Compound & Symmetry & Theory & K0 [GPa] \\
\hline
Li6Hf2ZrN6 & P-31m & ML-r2SCAN+rVV10 & 148 \\
FeInO(BO3) & Pnma & ML-r2SCAN+U & 151 \\